# Surrogate-model predictions for real and hypothetical materials (not simulated directly)

crystal  symmetry  method  volumetric mass density [g/cm³]
AgSGeN  R3m, no. 160  ML-HSE  5.3